ML-r²SCAN predicts that In3AuRh (P3m1) has a highest plasma frequency of 5.81 eV.

ML-r²SCAN gives Sn2Mo5Ti (P-4m2) a highest plasma frequency of 3.80 eV.

ML-r²SCAN predicts that Ca4Pd3Pt (P4/mmm) has a highest plasma frequency of 3.94 eV.

ML-r²SCAN predicts that Ga5ZnLa2Ge3As (P4/mmm) has a highest plasma frequency of 5.72 eV.

ML-r²SCAN predicts that SnAg4Hf3 (P4/mmm) has a highest plasma frequency of 4.08 eV.

ML-r²SCAN gives Mo12P7 (P-6) a highest plasma frequency of 2.94 eV.

ML-r²SCAN gives Sb4S3 (P6/mmm) a highest plasma frequency of 1.86 eV.

ML-r²SCAN predicts that Ta6CuRh5 (Immm) has a highest plasma frequency of 5.96 eV.

ML-r²SCAN predicts that Pd5CrTe (P4/mmm) has a highest plasma frequency of 3.38 eV.

ML-r²SCAN gives Zn3Mg5Ca (Cmcm) a highest plasma frequency of 5.21 eV.

ML-r²SCAN predicts that Ag3In6Al3Ca (Imm2) has a highest plasma frequency of 5.73 eV.

ML-r²SCAN gives Hf3NbFe3Co3Ir8 (Imma) a highest plasma frequency of 3.33 eV.

ML-r²SCAN gives Zn8Co16Ni7Po8Ir (P-6m2) a highest plasma frequency of 3.10 eV.

ML-r²SCAN predicts that Mg6Ir2Pt (P-3m1) has a highest plasma frequency of 4.74 eV.

ML-r²SCAN gives Cu3PdPt2 (P-3m1) a highest plasma frequency of 6.68 eV.

ML-r2SCAN+rVV10 gives Sr2La2Ga3Si (Pmm2) a highest plasma frequency of 2.46 eV.

ML-r²SCAN predicts that Ga3Mn11SrGe5 (P21/m) has a highest plasma frequency of 2.27 eV.

ML-r²SCAN gives Ga4Ir2Ag (R-3m) a highest plasma frequency of 6.41 eV.

ML-r²SCAN predicts that Rh3Ir3TaSc4Hf (P4/mmm) has a highest plasma frequency of 5.36 eV.

ML-r²SCAN gives Rh2Ca2Si3 (C2/m) a highest plasma frequency of 4.76 eV.

ML-r²SCAN predicts that RhZrNb (Cmcm) has a highest plasma frequency of 5.39 eV.

ML-r²SCAN predicts that MnBi (manganese bismuthide) (P63/mmc) has a highest plasma frequency of 5.62 eV.

ML-r²SCAN gives Ag3PtLa4 (Pmm2) a highest plasma frequency of 3.76 eV.

ML-r²SCAN predicts that Sn3AgIr2La3 (P-62m) has a highest plasma frequency of 3.48 eV.

ML-r²SCAN gives CoNi6Ge2 (P-62m) a highest plasma frequency of 3.47 eV.

ML-r2SCAN+rVV10 gives Sn2BiTe4 (Cmcm) a highest plasma frequency of 2.92 eV.

ML-r²SCAN gives V5Sc2 (C2/c) a highest plasma frequency of 1.77 eV.

ML-r²SCAN gives RuCoScB2 (P-31m) a highest plasma frequency of 3.22 eV.

ML-r2SCAN+rVV10 gives HfHgSe (P4/nmm) a highest plasma frequency of 4.84 eV.

ML-r²SCAN predicts that Mg2MnRh9 (P4/mmm) has a highest plasma frequency of 4.40 eV.

ML-r²SCAN predicts that InRh6Nb (P4/mmm) has a highest plasma frequency of 4.98 eV.

ML-r²SCAN predicts that La10Ga2Si3GeAu5 (P-6m2) has a highest plasma frequency of 2.05 eV.